Values estimated by a neural network for materials that may not exist:

With ML-r²SCAN, we obtain for Sr3Lu4Mg8Sn6O29 in I4/mmm a bulk modulus of 155 GPa. With ML-r²SCAN, we obtain for AlBaO4Sc in #160 a bulk modulus of 131 GPa. Calculations on AgO8V3 in #164 with ML-r²SCAN yield a bulk modulus of 60 GPa. With ML-r²SCAN, we obtain for Cr2HoSi2 in #139 a bulk modulus of 105 GPa.